KNaTlInS4 (R3m)
functional: ML-r2SCAN shifted to the HSE06 gap
energy at which direct absorption first reaches 10 per micrometre: 2.8 eV

CaNaBiF6 (#102)
functional: ML-r2SCAN shifted to the HSE06 gap+SOC
energy at which direct absorption first reaches 10 per micrometre: 5.8 eV

Rb3PuBr6 (#14)
functional: ML-r2SCAN+U+rVV10 shifted to the HSE06 gap
energy at which direct absorption first reaches 10 per micrometre: 6.1 eV

TaYO4 (#52)
functional: ML-r2SCAN shifted to the HSE06 gap
energy at which direct absorption first reaches 10 per micrometre: 6.0 eV

Mg2BeBN3 (#194)
functional: ML-r2SCAN shifted to the HSE06 gap
energy at which direct absorption first reaches 10 per micrometre: 4.8 eV

W3Te2S12 (#1)
functional: ML-r2SCAN+rVV10 shifted to the HSE06 gap
energy at which direct absorption first reaches 10 per micrometre: 2.2 eV

K2Zn2Ga7P9 (#2)
functional: ML-r2SCAN+rVV10 shifted to the HSE06 gap
energy at which direct absorption first reaches 10 per micrometre: 3.0 eV

Ca3V5BiO13 (#9)
functional: ML-r2SCAN+U shifted to the HSE06 gap
energy at which direct absorption first reaches 10 per micrometre: 2.2 eV

Ba3TeW8O20 (#115)
functional: ML-r2SCAN shifted to the HSE06 gap
energy at which direct absorption first reaches 10 per micrometre: 2.1 eV

Ho3Cr4Ga8NiO24 (#5)
functional: ML-r2SCAN+U shifted to the HSE06 gap
energy at which direct absorption first reaches 10 per micrometre: 4.7 eV

ZnBe2Se3 (#169)
functional: ML-r2SCAN+rVV10 shifted to the HSE06 gap
energy at which direct absorption first reaches 10 per micrometre: 4.8 eV

Sc6Ti3Tl3Ga5O27 (#62)
functional: ML-r2SCAN shifted to the HSE06 gap
energy at which direct absorption first reaches 10 per micrometre: 4.3 eV